| compound | space group | case | theory | remark | result |
|---|---|---|---|---|---|
| CrPtRh2 | P4/mmm | (111) slab | ML-RPBE | - | RPBE adsorption energy of O -0.02 eV |
| a-Ge-Te-O (cation ratio Ge:Te = 56:44) | - | - | ML-r2SCAN with HSE06's shift | a learned potential made the glass; this method failed a lab check | predicted optical gap E_opt from Tauc extrapolation 3.99 eV |